Neural-network predictions for known or invented materials (not simulated directly).

* RuS2(100) on top of tetragonal HfO2(001), coincidence cell 2: ML-r²SCAN+rVV10 with HSE06 band edges valence band offset E_v(RuS2) − E_v(HfO2) 2.6 eV
* F-43m AlSb(110) on R-3m RbLuO2(0001): ML-r²SCAN+rVV10 with HSE06 band edges valence band offset E_v(AlSb) − E_v(RbLuO2) -0.3 eV